ML estimates (not first-principles results).

| crystal | functional | remark | formation energy [eV per atom] |
|---|---|---|---|
| amorphous Fe75Ni13P12 | ML-r2SCAN | a learned potential made the glass | -0.04 |
| amorphous Sb19Ge9S72 | ML-r2SCAN+rVV10 | a learned potential made the glass | -0.13 |
| amorphous Co39P39Si22 | ML-r2SCAN | a learned potential made the glass | -0.23 |
| amorphous AlNbO<sub>x</sub> (Al:Nb = 75:25) | ML-r2SCAN+rVV10 | a learned potential made the glass | -3.11 |
| amorphous Al-Bi-O-N (cation ratio Al:Bi = 83:17, N/(N+O) = 0.32) | ML-r2SCAN+rVV10 | a learned potential made the glass | -2.31 |
| amorphous Ta42Hf30Y25La3 oxide | ML-r2SCAN+rVV10 | a learned potential made the glass | -3.48 |
| amorphous Ta38Mo28Ge23Nb11 oxide | ML-r2SCAN+rVV10 | a learned potential made the glass | -2.52 |
| amorphous Al89Si11 oxynitride with 25% N | ML-r2SCAN+rVV10 | a learned potential made the glass | -2.68 |
| amorphous Ge–As–Se (31 at.% Ge, 12 at.% As and 57 at.% Se) | ML-r2SCAN+rVV10 | a learned potential made the glass | -0.14 |
| amorphous Ag–Ga–Te (67 at.% Ag, 4 at.% Ga and 29 at.% Te) | ML-r2SCAN+rVV10 | a learned potential made the glass | 0.00 |
| amorphous Al69Hf22Y9 oxide | ML-r2SCAN+rVV10 | a learned potential made the glass | -3.41 |
| amorphous La4S42Se54 | ML-r2SCAN+rVV10 | a learned potential made the glass | 0.02 |